Rough figures, taken from calculations and perturbed at random.

According to approximate r2SCAN (VASP, relaxed), the shift of the electron barrier for Sn for Si in plane 1 (site 1, with 3 Ti, 2 Ge and 1 Si as neighbours) at a contact of amorphous Ti0.62(Si,Ge)0.38 on Si0.5Ge0.5, sample 3 equals about -0.16 eV.
The value we adopt for the approximate r2SCAN (VASP, relaxed) shift of the electron barrier of the indium dopant replacing silicon at site 1 of atomic plane 2 (coordinated by 4 Si) at the interface between silicon and amorphous Mo0.33Si0.67, sample 1 is about 0.29 eV.
The value we adopt for the approximate r2SCAN (VASP, relaxed) shift of the electron barrier of Sb for Si in plane 3 (site 3, with 4 Si as neighbours) at a contact of amorphous Ti0.50Si0.50 on Si, sample 1 is about -0.06 eV.
We report the approximate r2SCAN (Ansatz, on VASP's structure) shift of the electron barrier for substitutional Ga on Ge site 3, coordinated by 1 Ti, 2 Ge and 1 Si, in atomic layer 1 of the Si0.5Ge0.5/amorphous Ti0.33(Si,Ge)0.67 interface (sample 2) as about 0.05 eV.
Question: For a-Ti0.33(Si,Ge)0.67/Si0.5Ge0.5 interface model 1 with Sb_Ge in plane 2 (site 4, first shell of 3 Ge and 1 Si), what is the shift of the electron barrier in approximate HSE06 + spin-orbit coupling? Answer: -0.51 eV.
Approximate r2SCAN (Ansatz, unrelaxed) predicts the shift of the electron barrier for the indium dopant replacing silicon at site 2 of atomic plane 2 (coordinated by 4 Si) at the interface between silicon and amorphous Ti0.33Si0.67, sample 4 to be about 0.54 eV.
The short answer is that the approximate HSE06 + spin-orbit coupling shift of the electron barrier for Sb for Ge in plane 4 (site 1, with 4 Ge as neighbours) at a contact of amorphous Ti0.50Ge0.50 on Ge, sample 1 is about -0.61 eV.
Evaluating the shift of the electron barrier for Sb for Ge in plane 5 (site 3, with 3 Ge and 1 Si as neighbours) at a contact of amorphous Ti0.50(Si,Ge)0.50 on Si0.5Ge0.5, sample 9 with approximate HSE06 + spin-orbit coupling gives -1.03 eV.
